These calculated values have been blurred a little, so none is exact

## 4H-SiC, nearest-neighbor pair of a V_C vacancy and a S_C substitution
approximate HSE06 results
transition level above valence band (+2/+1): 1.84 eV

## α-Al2O3 [R-3c], single Ti atom replacing Al and the H_i defect on neighbouring sites
approximate HSE06 results
binding energy with the Fermi level at the valence band's top: -0.41 eV

## zinc-blende CdTe, empty Te lattice site in the first coordination shell of Ga substituting for Cd
approximate HSE06 results
E(+1/-1) − E_VBM: 1.42 eV

## α-quartz SiO2, extra, interstitial H atom beside Hf in place of one Si atom
approximate HSE06 results
energy lowering upon pairing, Hf_Si(0) + H_i(+1) → Hf_Si–H_i(+1): 0.47 eV

## β-Ga2O3, Ti interstitial carrying total charge +2
approximate r2SCAN results
remark: In r2SCAN a form with the displaced host atom further from the guest, or the host further rearranged, lies up to 0.2 eV below the lowest compact form; In r2SCAN, at the highest saddle, a mostly filled level lies 0.21 eV above the host's conduction edge, so with that method's gap the defect may not hold this charge there; The program warned of excitonic_instability at the lowest form or on the highest hop, so an electronic state may not be the lowest; At the highest saddle the closed shell isn't the lowest electronic state
rate-limiting migration barrier (along [0 0 1]): 1.18 eV

## hexagonal La2O3, Zr at a site normally held by La paired with the O vacancy at nearest-neighbour distance
approximate HSE06 results
remark: a level of Zr_La(0) may be missing
charge-neutral pair binding energy: 0.04 eV

## bulk hexagonal BN, B atom occupying a N site paired with a Be atom occupying a B site
approximate HSE06 results
remark: B_N–Be_B(+3) may not be converged; B_N(+1) may not be converged
fixed-charge binding energy (q = +3): 5.43 eV

## HfO2 [Pca21], W migration by the interstitial mechanism, polar orthorhombic, charge +2
approximate r2SCAN results
rate-limiting migration barrier (along [1 0 0]): 2.93 eV

## wurtzite GaN [P63mc], single C atom replacing Ga and a vacancy on the Ga sublattice side by side
approximate HSE06 results
position of the +1/0 level above the VBM: 1.06 eV

## monoclinic ZrO2 [P21/c], Ge_Zr-Si_Zr complex
approximate HSE06 results
remark: some electrons of Si_Zr(-2) may be the host's own
complex binding energy with E_F at the conduction band's bottom: -0.37 eV

## C [Fd-3m], interstitially diffusing Br [-1], diamond-cubic
approximate HSE06 results
remark: r2SCAN's barrier changed by +0.36 eV from the smaller supercell to the larger, so it may not be converged in the cell's size
long-range migration barrier (in all three dimensions): 5.95 eV

## β-Si3N4, H atom at an interstitial site beside B substituting for Si
approximate HSE06 results
transition level below conduction band (0/-2): 1.75 eV